{"compound": "Zr5Ti3Mo2Pb6O28", "space_group": "P2/c", "system": "Pb on Zr's site", "method": "ML-DD-RSH-CAM", "remark": "further charges may be stable", "transition level above valence band (0/-1) [eV]": 1.78}
{"compound": "Ba2P2Se6", "space_group": "P21/c", "system": "As on Se's site", "method": "ML-r2SCAN+rVV10 with HSE06 band edges", "remark": "further charges may be stable", "transition level above valence band (0/-1) [eV]": 1.36}
{"compound": "SrCu2GeS4", "space_group": "P3221", "system": "Li on Sr's site", "method": "ML-r2SCAN with HSE06 band edges", "remark": "further charges may be stable", "transition level above valence band (0/-1) [eV]": 0.16}
{"compound": "Be2Te7Cl6", "space_group": "Pnnm", "system": "S on Cl's site", "method": "ML-HSE06", "remark": "further charges may be stable", "transition level above valence band (0/-1) [eV]": 0.49}
{"compound": "MoSe₂", "space_group": "P6₃/mmc, #194", "system": "Ta substituting for Mo", "method": "ML-r2SCAN+rVV10 with HSE06 band edges", "remark": "further charges may be stable", "transition level above valence band (0/-1) [eV]": 0.10}
{"compound": "Li₂HNbO₃·H₂O", "space_group": "P2₁/c, #14", "system": "H-site vacancy", "method": "ML-HSE06", "remark": "further charges may be stable", "transition level above valence band (0/-1) [eV]": 1.44}
{"compound": "Ba(OH)I", "space_group": "Pnma, #62", "system": "N substituting for O", "method": "ML-DD-RSH-CAM", "remark": "further charges may be stable", "transition level above valence band (0/-1) [eV]": 3.83}
{"compound": "SrS", "space_group": "Fm-3m, #225", "system": "Cr substituting for Sr", "method": "ML-r2SCAN+rVV10 with HSE06 band edges", "remark": "further charges may be stable", "transition level above valence band (0/-1) [eV]": 2.86}
{"compound": "BaCu₂Se₂", "space_group": "P-3m1, #164", "system": "Cu-site vacancy", "method": "ML-HSE06", "remark": "further charges may be stable", "transition level above valence band (0/-1) [eV]": 0.02}
{"compound": "MnGaAlTe₃Se", "space_group": "P1, #1", "system": "Al-site vacancy", "method": "ML-r2SCAN+rVV10 with HSE06 band edges", "remark": "further charges may be stable", "transition level above valence band (0/-1) [eV]": 0.57}
{"compound": "Zn₃BeTe₄", "space_group": "P-43m, #215", "system": "Li substituting for Be", "method": "ML-HSE06", "remark": "further charges may be stable", "transition level above valence band (0/-1) [eV]": 0.08}
{"compound": "BaNb(PO₄)₂", "space_group": "C2/m, #12", "system": "antisite Nb on the Ba sublattice", "method": "ML-HSE06", "remark": "further charges may be stable", "transition level above valence band (0/-1) [eV]": 2.58}
{"compound": "C12H8AgN3O5", "space_group": "P-1", "system": "Ag vacancy", "method": "ML-HSE06", "remark": "further charges may be stable", "transition level above valence band (0/-1) [eV]": 0.93}
{"compound": "LaCuSnS₃", "space_group": "Pnma, #62", "system": "antisite S on the La sublattice", "method": "ML-r2SCAN+rVV10 with HSE06 band edges", "remark": "further charges may be stable", "transition level above valence band (0/-1) [eV]": 0.36}
{"compound": "AcCl3", "space_group": "P63/m", "system": "Dy on Ac's site", "method": "ML-HSE06", "remark": "further charges may be stable; 4f levels left out", "transition level above valence band (0/-1) [eV]": 6.32}
{"compound": "YInO₃", "space_group": "P6₃cm, #185", "system": "Mg substituting for In", "method": "ML-HSE06", "remark": "further charges may be stable", "transition level above valence band (0/-1) [eV]": 0.87}
{"compound": "ScNiBi", "space_group": "F-43m, #216", "system": "H at an interstitial site", "method": "ML-HSE06", "remark": "further charges may be stable", "transition level above valence band (0/-1) [eV]": 0.15}
{"compound": "stannite Cu₂MgSnSe₄", "system": "vanadium substituting for Sn", "method": "ML-HSE06", "remark": "further charges may be stable", "transition level above valence band (0/-1) [eV]": 0.35}
{"compound": "SrTe", "space_group": "Fm-3m, #225", "system": "As substituting for Te", "method": "ML-r2SCAN+rVV10 with HSE06 band edges", "remark": "further charges may be stable", "transition level above valence band (0/-1) [eV]": 0.81}
{"compound": "BaSi₇P₁₀", "space_group": "P1, #1", "system": "Rh substituting for P", "method": "ML-r2SCAN with HSE06 band edges", "remark": "further charges may be stable", "transition level above valence band (0/-1) [eV]": 1.00}
{"compound": "Ge8Te7Se", "space_group": "R3m", "system": "Sb on Te's site", "method": "ML-r2SCAN+rVV10 with HSE06 band edges", "remark": "further charges may be stable", "transition level above valence band (0/-1) [eV]": 0.00}
{"compound": "HfS2", "space_group": "P-3m1", "system": "Al on Hf's site", "method": "ML-r2SCAN+rVV10 with HSE06 band edges", "remark": "further charges may be stable", "transition level above valence band (0/-1) [eV]": 0.17}
{"compound": "SiC", "space_group": "P3m1, #156", "system": "N substituting for Si", "method": "ML-r2SCAN with HSE06 band edges", "remark": "further charges may be stable", "transition level above valence band (0/-1) [eV]": 2.16}
{"compound": "LaSbO₄", "space_group": "I4₁/a, #88", "system": "Mg substituting for La", "method": "ML-HSE06", "remark": "further charges may be stable", "transition level above valence band (0/-1) [eV]": 0.93}